Estimated by a model fitted to DFT

compound, space group, case, functional, remark, result
4H-SiC, P63mc, germanium on the silicon site paired with a silicon interstitial, ML-predicted HSE06, -, "energy lowering upon pairing, Ge_Si(0) + Si_i(-1) → Ge_Si–Si_i(-1) -0.09 eV"
c-Si, -, Cu_i-H_i complex, ML-HSE06, -, binding energy when E_F lies at the conduction band's bottom 1.18 eV
α-Al2O3, -, N_O substitution beside Be on the Al site, ML-HSE06, -, binding energy (positive if they attract) (Be_Al(-1) + N_O(0) → Be_Al–N_O(-1)) 0.22 eV
zinc-blende SiGe, -, "Mg_Si-Ni_i complex, an ordered alloy", estimated HSE06, shallow levels aren't counted, ε(0/-1) above the valence band maximum 0.3 eV